Estimated by a model fitted to DFT

| formula | method | remark | ideal work of separation [J/m^2] |
|---|---|---|---|
| Pm-3m TmMg(110) on Pm-3m NbRh3(111) | ML-r²SCAN+rVV10 | - | 3.83 |
| Im-3m Ta(100) on Pm-3m MgAu(111) | ML-r²SCAN+rVV10 | - | 3.19 |
| Pm-3m MgAg(100)/Fm-3m YSb(100) | ML-r²SCAN+rVV10 | - | 1.22 |
| P6₃/mmc Hf(0001)/I4/mmm Sr₂TiO₄(001) | ML-r²SCAN+rVV10 | this method failed a lab check: work of separation | 1.58 |
| Pmmn CuTe(001) on R-3 Y6WO12(10-11) | ML-r²SCAN+rVV10 | this method failed a lab check: work of separation | 0.55 |
| Pnma YF₃(010)/Pnnm FeSe₂(001) | ML-r²SCAN+rVV10 | - | 0.35 |
| I4/mmm Pt₂Si(112)/R-3c LaCuO₃(01-12) | ML-r²SCAN+rVV10 | - | 2.74 |
| Pm-3m HfRu(100)/I4₁/a CaZnF₄(001) | ML-r²SCAN+rVV10 | this method failed a lab check: work of separation | 2.47 |